C28H18N4O8Zn2 (P-1) was studied in ML-r2SCAN, where its predicted energy band gap equals 2.9 eV.

Within ML-HSE06, Au₂NpS₆Tl₃ (#12) is found to have a predicted energy band gap of 0.5 eV.